Machine-learning estimates, not calculations

rhombohedral RbSmSe2(0001) covered by rhombohedral Sb2Te3(0001) was studied in ML-predicted r2SCAN+rVV10, where its work of separation per unit area equals 0.31 J m-2.

C11b TaNi2(110) covered by tetragonal Zr5Te4(100) was studied in ML-predicted r2SCAN+rVV10, where its work of separation per unit area equals 1.55 J m-2.

Within ML-predicted r2SCAN+rVV10, I4/mcm W5Si3(110) on P6/mmm LaZn5(0001) is found to have a work of separation per unit area of 3.46 J m-2.

rhombohedral KSmS2(0001) covered by orthorhombic Mo2C(101) was studied in ML-predicted r2SCAN+rVV10 (remark: this method failed a lab check: work of separation), where its work of separation per unit area equals 0.83 J m-2.

orthorhombic BaZnOS(011) covered by tetragonal CdAs2(100) was studied in ML-predicted r2SCAN+rVV10, where its work of separation per unit area equals 0.74 J m-2.

cubic SrTiO3(100) covered by cubic CuBr(100) was studied in ML-predicted r2SCAN+rVV10, where its work of separation per unit area equals 0.85 J m-2.

the RuAl(110)/LaGaO3(100) interface was studied in ML-predicted r2SCAN+rVV10 (remark: this method failed a lab check: a work of adhesion's change between two substrates), where its interface separation energy equals 2.26 J m-2.

Within ML-predicted r2SCAN+rVV10, cuprite Cu2O(110) covered by tetragonal CuAl2(110) (remark: this method failed a lab check: work of separation) is found to have a work of separation per unit area of 2.21 J m-2.